CeMg2Mn6Pb3Se12 (Cmcm)
functional: ML-r2SCAN+rVV10
theoretical density: 6.15 g/cm3

Ta4NiMo3 (Pmmm)
functional: ML-r2SCAN
elastic tensor component C33: 367 GPa

Rb2Eu2(SO3)3F2 (Cm)
functional: ML-r2SCAN+SOC
r2SCAN-calculated gap including spin-orbit effects: 0.62 eV

silver manganese yttrium telluride (AgMn2YTe4) (P-3m1)
functional: ML-r2SCAN+rVV10
vibrational free energy at 1000 K: -524 meV atom⁻¹